All values below are estimates from a machine-learned model of what the named method would give, not calculations or measurements. Some random noise has been added.

System: the Pd (001)/ZnO (10-10) junction incorporating F at an areal density of 3.6 nm^-2 (remark: this method failed a lab check: a work of adhesion's change between two substrates); functional: ML-predicted r2SCAN+rVV10; relaxed separation work (lower of the values for leaving the impurity on the film or on the substrate): 1.5 J/m2.
Density functional theory with ML-predicted hybrid DFT (HSE06) puts the association energy for neutral pair from neutral constituents (> 0 is attractive) for Al on Ga's site next to Ti on Ga's site in wurtzite GaN (P63mc) at 1.1 eV.
[ML-predicted DFT (r2SCAN)] The interfacial dopant segregation energy for interstitial Ag at the Si (001) face beneath a layer of Sr (remark: an idealized interface) is -2.9 eV.
The ML-predicted DFT (r2SCAN) result for the relaxed work of separation (impurity left on the energetically preferred surface) of Al (001) on MgB2 (10-11) with O at a coverage of 1.12 ML between them (remark: not checked against measurements) is 0.5 J/m2.
ML-predicted DFT (r2SCAN) | substitutional In on the Si site at the interface of Si (111) with an overlayer of CrGe (remark: an idealized interface) | interface segregation energy | -1.2 eV
Q: What is the ML-predicted hybrid DFT (HSE06) pairing energy (neutral pair from neutral constituents, isolated defects minus complex) for the (Nb_i + Fe_i) complex in zinc-blende carborundum? A: about 2.7 eV.
For the minimum segregation energy (interface minus semiconductor interior, at the most favourable site) for an extra F atom between lattice sites at the buried interface of SiO2-covered Ge (001) (remark: an idealized interface; a learned potential made the glass), the ML-predicted DFT (r2SCAN) value is -2.1 eV.
Method: ML-predicted hybrid DFT (HSE06); property: neutral-interstitial binding energy; structure: diamond-cubic Ge (Fd-3m) containing an interstitial Al atom attached to the Ga4V complex; value: about 3.5 eV.
If you need the binding energy (cost of moving the two defects far apart, all species neutral) for vanadium substituting for W and one Cr atom adsorbed on the sheet in adjacent positions in the ML WSe2 lattice, ML-predicted hybrid DFT (HSE06) gives 2.3 eV.
The ML-predicted DFT (r2SCAN) prediction for the bulk-to-interface segregation energy of an interface between ErSb and Si (110) containing the Hf interstitial (remark: an idealized interface) is about -3.1 eV.
Within ML-predicted hybrid DFT (HSE06), the complex binding energy (isolated defects minus complex) for neutral defects for S on As's site next to interstitial Cu in cubic BAs (F-43m) comes to 0.5 eV.
